We used a machine-learned model to estimate what the named method would give for every value below; these are not calculations or measurements. Some random noise has been added.

Property: Eb (energy released on pairing) for neutral defects; system: a Be–Cu defect pair (Be_In–Cu_In) in bixbyite In2O3 (Ia-3); ML-predicted HSE06 value: about 0.26 eV.
The ML-predicted HSE06 functional places the binding energy (positive if they attract) (between neutral defects) for interstitial Co next to interstitial W in CuAu-I ordered InGaAs2 (P-4m2, an ordered alloy) at 1.74 eV.
The ML-predicted r²SCAN+rVV10 prediction for the relaxed separation energy per unit area of Ni(111) deposited over 4.4 atoms/nm² of B on ZrO₂(101) (tetragonal zirconia type) (remark: this method failed a lab check: a work of adhesion's change between two substrates) is about 1.82 J m⁻².
For reference, the ML-predicted r²SCAN segregation energy (energy change on moving the dopant from inside the semiconductor to its most stable interface site) for Cl at an interstitial site sitting between the Zr₂Si (relaxed from COD 2310931) film and the SiGe(110) surface (remark: an idealized interface) is about -2.68 eV.
For an interface holding Cl at an areal density of 8.7 nm^-2 between Sr(001) and Zr-terminated aluminium diboride-type ZrB₂(0001) (remark: not checked against measurements), the relaxed separation energy per unit area expected from ML-predicted r²SCAN is 0.4 J m⁻².
Going by ML-predicted r²SCAN, the interfacial dopant segregation energy for the S-on-Si substitution at the interface that SiGe(100) forms with Cr₃Si (A15) (remark: an idealized interface) should be -2.0 eV.
The ML-predicted r²SCAN+rVV10 result for the interfacial work of separation (both surfaces relaxed, impurity retained by the one that binds it more strongly) of an interface holding H at 0.29 monolayer coverage between Ni(111) and wurtzite-type AlN(101̄0) (remark: this method failed its lab check) is 1.8 J m⁻².
